In2Co11Si36Ir30 (P3) by ML-r²SCAN → shear modulus 91 GPa
Bi3AsSe6 (No. 160) by ML-r2SCAN+rVV10 → shear modulus 18.9 GPa
Eu3(BO3)2 (C2/c) by ML-r²SCAN → shear modulus 36.3 GPa
ZnInSbO4 (Imma) by ML-r²SCAN → shear modulus 40.3 GPa